Approximate values: calculated results with some random noise added.

Within approximate HSE06, the binding energy (positive if bound) for EF = Ev + Eg/2 for Al on Ge's site next to interstitial H in alpha-quartz GeO2 (P3121) comes to 1.13 eV.
Question: For Y replacing Hf next to Y replacing Hf (YHf–YHf) in hafnon (HfSiO4), what is the binding energy (positive if bound) for p-type limit, EF = Ev in approximate HSE06? Answer: about 0.8 eV.
At the approximate HSE06 level, the binding energy (positive if bound) for p-type limit, EF = Ev for S replacing As next to C replacing As (SAs–CAs) in cubic GaAs is -0.2 eV.
What does approximate r²SCAN give for the binding energy (positive if bound) for C_{N}^{0} + Si_{B}^{+} → (C_{N}-Si_{B})^{+} of C on N's site next to Si on B's site in h-BN (P63/mmc)? about 0.1 eV.
Applied to Si replacing Ga next to Li replacing Zn (SiGa–LiZn) in Ga1 In1 O4 Zn1 (No. 10, ordered alloy), approximate HSE06 gives the binding energy (positive if bound) for n-type limit, EF = Ec as about 0.6 eV.
For the O self-interstitial next to Ti replacing Hf (O_{i}–Ti_{Hf}) in Hf1 O2 (No. 29), the binding energy (positive if bound) for Ti_{Hf}^{-} + O_{i}^{2-} → (Ti_{Hf}-O_{i})^{3-} expected from approximate PBE0 is about -0.1 eV.
Here the binding energy (positive if bound) for n-type limit, EF = Ec for Ga replacing Al next to C replacing O (GaAl–CO) in corundum (Al2O3) (remark: some electrons of Ga_Al(-2) may be the host's own) is given by approximate HSE06 as -0.7 eV.
